Machine-learning estimates for known or invented materials:

ML-r²SCAN+U+rVV10 run on Na2PtO2 (space group Immm) finished: ΔEf = -1.33 eV/atom
ML-DFT-r2SCAN run on Ba3Ir8RuO23 (space group R3m) finished: ΔEf = -1.28 eV/atom
ML-r²SCAN+U run on MnSb2O6 (space group C2/m) finished: ΔEf = -1.75 eV/atom
ML-optB86b-vdW run on FePdS (space group P-3m1) finished: ΔEf = -0.31 eV/atom
ML-DFT-r2SCAN run on Sm4CuGe4AsRu2 (space group Ibam) finished: ΔEf = -0.89 eV/atom
ML-r²SCAN+rVV10 run on Y3Pd2Ag3 (space group Cmcm) finished: ΔEf = -0.53 eV/atom
ML-r²SCAN+rVV10 run on Sr2La2As3 (space group R-3m) finished: ΔEf = -1.43 eV/atom
ML-r²SCAN+rVV10 run on Pb5Ge6SnO18 (space group P4mm) finished: ΔEf = -1.67 eV/atom
ML-DFT-r2SCAN run on BaPt2CuAu4 (space group R-3m) finished: ΔEf = -0.31 eV/atom
ML-DFT-r2SCAN run on TaNbPd (space group Fmmm) finished: ΔEf = -0.21 eV/atom
ML-DFT-r2SCAN run on Hf9Nb8N10O12 (space group P4/mmm) finished: ΔEf = -2.38 eV/atom
ML-DFT-r2SCAN run on Ba2La2CaZr3O12 (space group P1) finished: ΔEf = -3.62 eV/atom
ML-rev-vdW-DF2 run on SrHfN2 (space group R-3m) finished: ΔEf = -1.57 eV/atom
ML-DFT-r2SCAN run on Nb3Hf4TiN8 (space group R-3m) finished: ΔEf = -1.66 eV/atom
ML-DFT-r2SCAN run on BaLa2Zn (space group P4/mmm) finished: ΔEf = -0.11 eV/atom
ML-DFT-PBEsol run on ThGa3 (space group P63/mmc) finished: ΔEf = -0.52 eV/atom
ML-DFT-r2SCAN run on Ta4CN3 (space group P-6m2) finished: ΔEf = -1.10 eV/atom
ML-DFT-r2SCAN run on Y2Ir4GaP3 (space group P-4m2) finished: ΔEf = -1.03 eV/atom
ML-r²SCAN+rVV10 run on ZnGeTe3 (space group C2/c) finished: ΔEf = -0.16 eV/atom
ML-DFT-r2SCAN run on AgRhS2 (space group R-3m) finished: ΔEf = -0.47 eV/atom
ML-r²SCAN+rVV10 run on HgRbCl (space group P4/nmm) finished: ΔEf = -1.35 eV/atom
ML-r²SCAN+rVV10 run on NiPtBi6 (space group C2/m) finished: ΔEf = -0.06 eV/atom
ML-DFT-r2SCAN run on CePd3Ge2 (space group C2/m) finished: ΔEf = -0.79 eV/atom
ML-DFT-r2SCAN run on LaRh3Ga2 (space group P6/mmm) finished: ΔEf = -0.85 eV/atom